Source of all values: a machine-learned model estimating the named method's output, not calculations or measurements. Some random noise has been added.

Based on ML-predicted hybrid DFT (HSE06), the pair binding energy for neutral defects (energy cost of separating the pair) for Cu on Mg's site next to interstitial Fe in MgO (Fm-3m) is estimated at 5.9 eV.
We consider Ag(Si)–Mnᵢ in zinc blende Si₀.₅Ge₀.₅ (an ordered alloy), for which the ML-predicted hybrid DFT (HSE06) pair binding energy (neutral pair from neutral constituents, energy cost of separating the pair) is 1.6 eV.
Evaluating the binding energy (positive if they attract) (between neutral defects) for a complex of Ag in an interstitial position and Au in an interstitial position in diamond-cubic Ge with ML-predicted hybrid DFT (HSE06) gives 1.53 eV.
Next is the interface between Pt(111) and ReO3(110) (rhenium trioxide structure) containing a sheet density of 7.6e14 C atoms per cm² (remark: not checked against measurements), where ML-predicted DFT (r2SCAN) puts the relaxed work of separation (cost per unit area of detaching the film, with the impurity on the more favourable face) at about 0.63 J/m^2.
The ML-predicted hybrid DFT (HSE06) number for the defect-pair binding energy (all species neutral, positive for attraction) of one Li atom in place of a host Mo atom and an extra N atom on the monolayer on neighbouring sites in 1L MoS2 is about 1.51 eV.
ML-predicted DFT (r2SCAN) | the a-Zr0.6Tm0.4O1.54N0.17/Si(001) heterointerface hosting the Li_i defect (remark: an idealized interface; a learned potential made the glass) | energy of segregation (dopant at the optimal interface site minus dopant in the semiconductor) | -3.4 eV
The ML-predicted DFT (r2SCAN) result for the relaxed separation work of Fe(110)/BaO-terminated BaTiO3(001) (cubic perovskite structure) with O at a dose of 3.2e14 cm^-2 between film and substrate (remark: not checked against measurements) is 0.2 J/m^2.
With exchange and correlation described by ML-predicted hybrid DFT (HSE06), the binding energy of the complex for neutral defects (energy cost of separating the pair) for F on O's site next to interstitial Cr in anatase TiO2 (I41/amd) is -0.1 eV.
The association energy (> 0 is attractive) for neutral defects that ML-predicted hybrid DFT (HSE06) assigns to a vacancy on the O sublattice paired with Sr substituting for Sc in cubic Sc2O3 (Ia-3) is 4.4 eV.
ML-predicted DFT (r2SCAN) segregation energy (best interface site versus semiconductor bulk, negative values favour pile-up) for the Cl_i defect at the plane of contact between Pt2Ge and Ge(001) (remark: an idealized interface): about -0.85 eV.
The table lists the ML-predicted hybrid DFT (HSE06) stepwise interstitial binding energy for interstitial Hf bound to a complex of one vacancy and one In on adjoining lattice sites in diamond cubic Si (Fd-3m) (remark: all defects neutral) as 2.8 eV.
The best-site segregation energy (interface minus semiconductor interior) that ML-predicted DFT (r2SCAN) assigns to a single H interstitial located at the Si(111)/MoAl5 boundary (remark: an idealized interface) is about -0.84 eV.
